Estimated by a model fitted to DFT

formula  symmetry  system  functional  remark  result
4H-SiC  -  pair made of Bi incorporated on the Si sublattice and As incorporated on the Si sublattice  ML-estimated HSE06  shallow levels aren't counted  (2+/0) transition level above the valence band 1.99 eV
GaN  -  pair made of a Ni interstitial defect and S incorporated on the N sublattice  surrogate HSE06  shallow levels aren't counted  (3+/2+) triple donor level above the valence band 0.23 eV
MgO  -  pair made of a Mg vacancy and Sb incorporated on the Mg sublattice  ML-predicted HSE06  shallow levels aren't counted  (-/3-) transition level above the valence band 6.23 eV
ZrHfO4  Pc, no. 7  pair made of Ca incorporated on the Hf sublattice and Be incorporated on the Hf sublattice, an ordered alloy  ML-predicted HSE06  shallow levels aren't counted  (2-/4-) transition level above the valence band 2.03 eV
rutile TiO2  P42/mnm  Fe on Ti's site next to Mo on Ti's site  ML-predicted HSE06  shallow levels aren't counted  (+/0) donor level above the valence band 2.33 eV
monoclinic ZrO2  P21/c  Fe on Zr's site next to N on O's site  estimated HSE06  shallow levels aren't counted  (5+/4+) transition level above the valence band 0.34 eV
bixbyite Sc2O3  -  pair made of a N interstitial defect and As incorporated on the Sc sublattice  ML-predicted HSE06  shallow levels aren't counted  (+/-) transition level above the valence band 3.16 eV
monoclinic HfO2  P21/c, no. 14  pair made of a vanadium interstitial defect and Re incorporated on the Hf sublattice  ML-HSE06  shallow levels aren't counted  (0/-) acceptor level above the valence band 4.57 eV
β-Ga2O3  -  pair made of N incorporated on the O sublattice and Lu incorporated on the Ga sublattice  ML-predicted HSE06  shallow levels aren't counted  (+/0) donor level above the valence band 1.74 eV
AlN  -  pair made of Sn incorporated on the Al sublattice and B incorporated on the Al sublattice  estimated HSE06  shallow levels aren't counted  (2+/+) double donor level above the valence band 0 eV
alpha-quartz GeO2  P3121  F on O's site next to Nb on Ge's site  estimated HSE06  shallow levels aren't counted  (2+/0) transition level above the valence band 3.2 eV
ZnO  -  pair made of a Cr interstitial defect and Ga incorporated on the Zn sublattice  surrogate HSE06  shallow levels aren't counted  (2+/+) double donor level above the valence band 1.77 eV
rutile SnO2  P42/mnm, no. 136  pair made of a F interstitial defect and Se incorporated on the O sublattice  ML-HSE06  shallow levels aren't counted  (+/-) transition level above the valence band 1.68 eV
cubic Y2O3  -  pair made of F incorporated on the O sublattice and Be incorporated on the Y sublattice  surrogate HSE06  shallow levels aren't counted  (0/-) acceptor level above the valence band 5.22 eV
bromellite (BeO)  -  pair made of Ca incorporated on the Be sublattice and Ca incorporated on the Be sublattice  ML-estimated HSE06  shallow levels aren't counted  (+/0) donor level above the valence band 0.93 eV
zinc-blende CdTe  F-43m  Sn on Cd's site next to Zr on Cd's site  surrogate HSE06  shallow levels aren't counted  (2+/0) transition level above the valence band 1.43 eV
alpha-Al2O3  R-3c, no. 167  pair made of Li incorporated on the Al sublattice and Be incorporated on the Al sublattice  estimated HSE06  shallow levels aren't counted  (2+/+) double donor level above the valence band 0.36 eV
InGaZnO4  P2/m  Be on In's site next to Lu on In's site, an ordered alloy  ML-HSE06  shallow levels aren't counted  (0/-) acceptor level above the valence band 0.84 eV
β-Si3N4  -  pair made of Mg incorporated on the Si sublattice and K incorporated on the Si sublattice  estimated HSE06  shallow levels aren't counted  (4-/5-) transition level above the valence band 3.7 eV
zircon-type ZrSiO4  -  pair made of Sc incorporated on the Si sublattice and N incorporated on the O sublattice  surrogate HSE06  shallow levels aren't counted  (5+/4+) transition level above the valence band 0.02 eV
rhombohedral LaAlO3  R-3c  Si on Al's site next to W on Al's site  estimated HSE06  shallow levels aren't counted  (3+/2+) triple donor level above the valence band 3.32 eV
bixbyite In2O3  Ia-3, no. 206  pair made of an O vacancy and Mo incorporated on the In sublattice  surrogate HSE06  shallow levels aren't counted  (5+/4+) transition level above the valence band 0.98 eV
Si  -  pair made of a Li interstitial defect and a F interstitial defect  estimated HSE06  shallow levels aren't counted  (2+/0) transition level above the valence band 0.29 eV